{"formula": "monoclinic MnCrF7 (manganese chromium fluoride)", "sg": "P2_1/c", "xc": "ML-r²SCAN+U", "log moment slope with log volume": 0.06}
{"formula": "tetragonal Sc-V-Ni compound Sc4VNi3", "sg": "I4/mmm", "xc": "ML-r2SCAN meta-GGA", "log moment slope with log volume": 0.96}
{"formula": "tetragonal Ir-Al compound IrAl5", "sg": "I4/mcm", "xc": "ML-r2SCAN meta-GGA", "log moment slope with log volume": 0.83}
{"formula": "cubic Ba-Cu-Sn-Ir compound Ba3Cu5Sn9Ir3", "sg": "P-43m", "xc": "ML-r2SCAN meta-GGA", "log moment slope with log volume": 2.26}
{"formula": "triclinic LaCoAs3 (lanthanum cobalt arsenide)", "sg": "P-1", "xc": "ML-r2SCAN meta-GGA", "log moment slope with log volume": 3.71}
{"formula": "monoclinic Dy5Mo2O12 (dysprosium molybdenum oxide)", "sg": "C2", "xc": "ML-r²SCAN+U", "remark": "4f moments left out", "log moment slope with log volume": 0.23}
{"formula": "orthorhombic In2NiRhSb2 (indium nickel rhodium antimonide)", "sg": "Ibam", "xc": "ML-r2SCAN meta-GGA", "log moment slope with log volume": 3.48}
{"formula": "Na2MnF4", "sg": "P1", "xc": "ML-r²SCAN+U", "log moment slope with log volume": 0.01}
{"formula": "rhombohedral La-Ba-Ni compound La3BaNi8", "sg": "R3m", "xc": "ML-r2SCAN meta-GGA", "log moment slope with log volume": 5.32}
{"formula": "trigonal Mn4Ta2O9 (manganese tantalum oxide)", "sg": "P-3c1", "xc": "ML-r²SCAN+U", "log moment slope with log volume": 0.11}
{"formula": "monoclinic Tl2Ge4Mo3S18", "sg": "Cm", "xc": "ML-r²SCAN+U", "log moment slope with log volume": 0.35}